Crystal, Functional, Interfacial energy [J m⁻²]
α-Ga2O3 (0001) contacted by Pt3Pb, ML-DFT (r2SCAN), 1.06
Nb4N5 on AlGaAs2(001), ML-DFT (r2SCAN), 1.41